Provenance: each value below was estimated by a machine-learned model emulating the named method, and none was calculated or measured. Some random noise has been added.

When a vacancy whose nearest neighbours include three Te in diamond cubic Si (Fd-3m) (remark: all defects neutral) is treated with ML-predicted DFT-HSE06, the total vacancy-dopant binding energy is 8.4 eV.
The ML-predicted DFT-HSE06 value of the E_bind (energy released on pairing) for neutral defects for C on Zn's site next to N on S's site in zinc-blende ZnS (F-43m) is 5.37 eV.
For the NiAl(110)/YF$_{3}$(010) stack with an amount of fluorine equivalent to 0.12 ML between the layers (remark: this method failed a lab check: a work of adhesion's change between two substrates), the ML-predicted r2SCAN+rVV10 work of separation is 0.60 J/m².
For an interstitial tantalum atom at the Si(110) face beneath a layer of Ni$_{2}$Ge (Co2Si type) (remark: an idealized interface), the interfacial segregation energy at the ML-predicted DFT-r2SCAN level of theory is -2.76 eV.
